Formula  Symmetry  Case  Theory  Mean lattice thermal conductivity with one isotope of each element at 300 K by the Boltzmann equation in r2SCAN [W/(m K)]
monoclinic Sr₂Sc₂O₅  C2/m  temperature: 300  ML-DFT-r2SCAN  5.8